Ti3FeCo3Ni6Rh3 (P4/mmm), (112) surface by ML-r²SCAN → vacuum work function 4.7 eV